Na$_{2}$TiTe$_{3}$ (C2/m) by ML-r²SCAN+rVV10 → predicted E$_{g}$ 0.48 eV
Sr$_{4}$ZrTe$_{4}$Pt$_{2}$ (Pm) by ML-r²SCAN → predicted E$_{g}$ 0.48 eV